A fitted model's guesses for materials that may not exist.

Task: estimate the ML-r2SCAN+rVV10 result for C14H20N2S2 (space group P21/c).
Answer: me*[001] 3.4 mₑ

Q: What does ML-r2SCAN give for ThMo6Se2S6 (space group R-3, #148)?
A: The me*[001] is 0.93 mₑ.

Q: What does ML-r2SCAN+rVV10 give for RhSCl (space group Pmmn)?
A: The me*[001] is 6.3 mₑ.

Task: estimate the ML-r2SCAN+U result for MoCoSbO6 (space group P-31c, #163).
Answer: me*[001] 4.4 mₑ

Q: What does ML-r2SCAN give for BeSnAsP (space group I212121)?
A: The me*[001] is 0.52 mₑ.

Task: estimate the ML-r2SCAN result for Ba3Nb5O14N (space group Cm, #8).
Answer: me*[001] 0.74 mₑ

Q: What does ML-r2SCAN+U give for CsIn2MoO4 (space group I-42m)?
A: The me*[001] is 0.59 mₑ.

Q: What does ML-r2SCAN give for YCr3Ge4W4S16 (space group P-1)?
A: The me*[001] is 2.43 mₑ.

Q: What does ML-r2SCAN give for RbMgGaF6 (space group Imma, #74)?
A: The me*[001] is 0.60 mₑ.

Task: estimate the ML-r2SCAN result for doubly ordered perovskite NaLaMgWO6 (space group P2_1, #4).
Answer: me*[001] 3.7 mₑ

Task: estimate the ML-r2SCAN result for Sr2Li2Lu2Ta2O11 (space group P-3m1, #164).
Answer: me*[001] 2.52 mₑ

Q: What does ML-r2SCAN+rVV10 give for Ca2TeO (space group R-3m, #166)?
A: The me*[001] is 0.46 mₑ.

Q: What does ML-r2SCAN+rVV10 give for CaScAgTeS2 (space group P4_3, #78)?
A: The me*[001] is 1.29 mₑ.

Q: What does ML-r2SCAN+rVV10 give for Cs2KNa4Li2Br9 (space group Immm, #71)?
A: The me*[001] is 0.39 mₑ.

Task: estimate the ML-r2SCAN result for C9H20N4 (space group Cmc2_1, #36).
Answer: me*[001] 2.15 mₑ

Task: estimate the ML-r2SCAN+rVV10 result for MgB2Te4 (space group P31m).
Answer: me*[001] 0.98 mₑ

Q: What does ML-r2SCAN give for GaNbO4 (space group I41md)?
A: The me*[001] is 0.67 mₑ.

Q: What does ML-r2SCAN give for SrSiF6 (space group R-3, #148)?
A: The me*[001] is 0.55 mₑ.

Q: What does ML-r2SCAN give for Ba6LaY2Ag9Pb6O24 (space group P2221)?
A: The me*[001] is 0.78 mₑ.

Task: estimate the ML-r2SCAN result for RbPdF5 (space group Imma, #74).
Answer: me*[001] 2.54 mₑ

Q: What does ML-r2SCAN+U give for PbFeF5 (space group C2/c)?
A: The me*[001] is 16.6 mₑ.

Q: What does ML-r2SCAN+rVV10 give for ordered Cs0.375Rb0.125K0.5Cl (space group R-3m, #166)?
A: The me*[001] is 0.44 mₑ.

Task: estimate the ML-r2SCAN result for Sr3MgRu2O9 (space group P-3m1, #164).
Answer: me*[001] 3.9 mₑ

Q: What does ML-r2SCAN give for Ag2GeSeN2 (space group Imm2, #44)?
A: The me*[001] is 0.41 mₑ.